{"compound": "ScTi2Pd3", "space_group": "P-4n2", "method": "ML-r2SCAN meta-GGA", "interband contribution to ε2 at 0.5 eV": 91}
{"compound": "Y3Al16Ga10Ag3Pd2", "space_group": "P-3m1", "method": "ML-r2SCAN meta-GGA", "square root of the mean-square Fermi velocity [×10⁵ m/s]": 6.97}
{"compound": "Fe3In", "space_group": "No. 225", "method": "ML-r2SCAN meta-GGA", "stiffness coefficient c11 [GPa]": 141}
{"compound": "Ba4Mg3Rh2", "space_group": "No. 12", "method": "ML-r2SCAN meta-GGA", "reflectivity at the dip [%]": 44.6}